Estimates for ideal, clean interfaces

pyrochlore Lu2Sn2O7(110) with a cubic Cs2PbCl6(110) overlayer by ML-predicted r²SCAN+rVV10 -> W_sep 0.58 J m-2
tetragonal Ti5Te4(100) with an α-Al(111) overlayer by ML-predicted r²SCAN+rVV10 -> W_sep 0.58 J m-2
tetragonal TaO2(110) with an orthorhombic Nb3B4(001) overlayer by ML-predicted r²SCAN+rVV10 -> W_sep 2.55 J m-2
cubic GeTe(100) with a tetragonal NbAs(001) overlayer by ML-predicted r²SCAN+rVV10 (remark: this method failed a lab check: work of separation) -> W_sep 3.17 J m-2
Zr-terminated CaZrO3(010) (orthorhombic perovskite structure)/Sn(100) interface by ML-predicted r²SCAN+rVV10 (remark: this method failed a lab check: a work of adhesion's change between two substrates) -> W_sep 0.68 J m-2
rhombohedral IrF3(10-11) with a cubic HoTe(100) overlayer by ML-predicted r²SCAN+rVV10 (remark: this method failed a lab check: work of separation) -> W_sep 3 J m-2
GeO2(0001) (quartz structure)/Os(0001) interface by ML-predicted r²SCAN+rVV10 (remark: this method failed a lab check: a work of adhesion's change between two substrates) -> W_sep 0.68 J m-2
hexagonal Nd2O3(01-11) with a hexagonal TiB2(10-11) overlayer by ML-predicted r²SCAN+rVV10 (remark: this method failed a lab check: work of separation) -> W_sep 1.67 J m-2
polar orthorhombic ZrO2(110) with a hexagonal SrPd5(11-21) overlayer by ML-predicted r²SCAN+rVV10 (remark: this method failed a lab check: work of separation) -> W_sep 1.58 J m-2
β-Ta2N(10-10) with a CsCl-type HoRh(111) overlayer by ML-predicted r²SCAN+rVV10 -> W_sep 3.84 J m-2
α-GaF3(10-14) with a hexagonal Re(0001) overlayer by ML-predicted r²SCAN+rVV10 (remark: this method failed a lab check: work of separation) -> W_sep 1.33 J m-2
cubic BaZrO3(100) with a hexagonal Sr(10-11) overlayer by ML-predicted r²SCAN+rVV10 (remark: this method failed a lab check: work of separation) -> W_sep 1.49 J m-2
Pm-3m TiTc(111) on Fd-3m NdPt2(100) by ML-predicted r²SCAN+rVV10 -> W_sep 4.05 J m-2
orthorhombic MgSiN2(100) with a tetragonal Hf3Ge2(111) overlayer by ML-predicted r²SCAN+rVV10 (remark: this method failed a lab check: work of separation) -> W_sep 2.8 J m-2
cubic SrSe(100) with a half-Heusler YNiSb(100) overlayer by ML-predicted r²SCAN+rVV10 -> W_sep 1.43 J m-2
monoclinic Nb6C5(11-1) with an orthorhombic VB(010) overlayer by ML-predicted r²SCAN+rVV10 -> W_sep 4.62 J m-2